Output of a DFT surrogate for materials that may not exist (not simulated directly).

When a-Sc₀.₃₉Si₀.₃₃Y₀.₂₈O₁.₆₆ is calculated with ML-r2SCAN meta-GGA (remark: a learned potential made the glass), the formation energy is -3.46 eV/atom.
When amorphous aluminum silicon oxynitride (Si/(Al+Si) = 0.26, N/(N+O) = 0.21) is calculated with ML-r2SCAN meta-GGA (remark: a learned potential made the glass), the formation energy is -2.62 eV/atom.
When amorphous silicon aluminum oxynitride (Al/(Si+Al) = 0.14, N/(N+O) = 0.29) is calculated with ML-r2SCAN meta-GGA (remark: a learned potential made the glass), the formation energy is -2.30 eV/atom.
We ran ML-r2SCAN+D3 on a-S₀.₇₂Ga₀.₂₈ (remark: a learned potential made the glass) and found that its formation energy is -0.39 eV/atom.
We ran ML-r2SCAN meta-GGA on amorphous silicon lanthanum oxynitride (La/(Si+La) = 0.48, N/(N+O) = 0.16) (remark: a learned potential made the glass) and found that its formation energy is -3.03 eV/atom.
When amorphous Y48Al45Sb7 oxide is calculated with ML-r2SCAN meta-GGA (remark: a learned potential made the glass), the formation energy is -3.31 eV/atom.
We ran ML-r2SCAN meta-GGA on amorphous lanthanum silicon yttrium oxynitride (Si/(La+Si+Y) = 0.32, Y/(La+Si+Y) = 0.03, N/(N+O) = 0.35) (remark: a learned potential made the glass) and found that its formation energy is -2.69 eV/atom.
When a-Si₀.₅₂Ta₀.₂₃Mg₀.₂₁Ti₀.₀₄O₁.₉ is calculated with ML-r2SCAN meta-GGA (remark: a learned potential made the glass), the formation energy is -2.94 eV/atom.
When amorphous germanium aluminum tantalum oxynitride (Al/(Ge+Al+Ta) = 0.16, Ta/(Ge+Al+Ta) = 0.05, N/(N+O) = 0.27) is calculated with ML-r2SCAN meta-GGA (remark: a learned potential made the glass), the formation energy is -1.82 eV/atom.
We ran ML-r2SCAN meta-GGA on a-Si₀.₆₆Y₀.₂₂La₀.₁₂O₁.₈₃ (remark: a learned potential made the glass) and found that its formation energy is -3.21 eV/atom.
We ran ML-r2SCAN+D3 on a-Te₀.₃₂Se₀.₂₉Ge₀.₂₄Sb₀.₁₅ (remark: a learned potential made the glass) and found that its formation energy is -0.05 eV/atom.
When amorphous Si65Mg19Al16 oxide is calculated with ML-r2SCAN meta-GGA (remark: a learned potential made the glass), the formation energy is -2.94 eV/atom.
We ran ML-r2SCAN meta-GGA on a-Ta₀.₄₅Si₀.₂₂Al₀.₂₁Y₀.₁₂O₂.₀₆ (remark: a learned potential made the glass) and found that its formation energy is -3.07 eV/atom.
We ran ML-r2SCAN+D3 on a-Se₀.₅₁S₀.₂₉Sb₀.₁₆Si₀.₀₄ (remark: a learned potential made the glass) and found that its formation energy is -0.07 eV/atom.
When a-Si₀.₄₅Ta₀.₃₂Y₀.₂₃O₂.₀₄ is calculated with ML-r2SCAN meta-GGA (remark: a learned potential made the glass), the formation energy is -3.12 eV/atom.
We ran ML-r2SCAN+D3 on a-S₀.₈₆Ge₀.₁₄ (remark: a learned potential made the glass) and found that its formation energy is -0.07 eV/atom.
We ran ML-r2SCAN meta-GGA on a-Si₀.₇₂La₀.₁₉Ti₀.₀₉O₁.₉₁ (remark: a learned potential made the glass) and found that its formation energy is -3.09 eV/atom.
When a-Sr₀.₇₄Si₀.₁₇Y₀.₀₉O₁.₂₂ is calculated with ML-r2SCAN meta-GGA (remark: a learned potential made the glass), the formation energy is -3.08 eV/atom.
We ran ML-r2SCAN+D3 on amorphous As31Ge5Sb5S50Se9 (remark: a learned potential made the glass) and found that its formation energy is -0.10 eV/atom.
We ran ML-r2SCAN meta-GGA on amorphous Mg55Ga23Al22 oxide (remark: a learned potential made the glass) and found that its formation energy is -2.72 eV/atom.
When a-La₀.₅₅Si₀.₄₂Y₀.₀₃O₁.₇₁ is calculated with ML-r2SCAN meta-GGA (remark: a learned potential made the glass), the formation energy is -3.44 eV/atom.
When a-Se₀.₇₇Sb₀.₁₉Si₀.₀₄ is calculated with ML-r2SCAN+D3 (remark: a learned potential made the glass), the formation energy is -0.08 eV/atom.
When a-Se₀.₄₆Sb₀.₃₃As₀.₂₁ is calculated with ML-r2SCAN+D3 (remark: a learned potential made the glass), the formation energy is -0.08 eV/atom.
We ran ML-r2SCAN meta-GGA on amorphous aluminum gallium oxynitride (Ga/(Al+Ga) = 0.3, N/(N+O) = 0.28) (remark: a learned potential made the glass) and found that its formation energy is -2.31 eV/atom.
When a-S₀.₇₇As₀.₁₂Se₀.₁₁ is calculated with ML-r2SCAN+D3 (remark: a learned potential made the glass), the formation energy is 0.03 eV/atom.
When a-Se₀.₅₉As₀.₂₇Ge₀.₀₇Te₀.₀₇ is calculated with ML-r2SCAN+D3 (remark: a learned potential made the glass), the formation energy is -0.04 eV/atom.
We ran ML-r2SCAN+D3 on a-Se₀.₇₂Si₀.₂Te₀.₀₈ (remark: a learned potential made the glass) and found that its formation energy is -0.20 eV/atom.
We ran ML-r2SCAN meta-GGA on amorphous Al87Ta13 oxide (remark: a learned potential made the glass) and found that its formation energy is -3.09 eV/atom.
When amorphous Si77Ta23 oxynitride with 19% N is calculated with ML-r2SCAN meta-GGA (remark: a learned potential made the glass), the formation energy is -2.48 eV/atom.
We ran ML-r2SCAN meta-GGA on amorphous Si62Mg29Y9 oxide (remark: a learned potential made the glass) and found that its formation energy is -3.00 eV/atom.
We ran ML-r2SCAN meta-GGA on amorphous Al56Mg26Se18 oxide (remark: a learned potential made the glass) and found that its formation energy is -2.82 eV/atom.
We ran ML-r2SCAN+D3 on a-Te₀.₆₈Si₀.₁₉Ge₀.₁₃ (remark: a learned potential made the glass) and found that its formation energy is 0.04 eV/atom.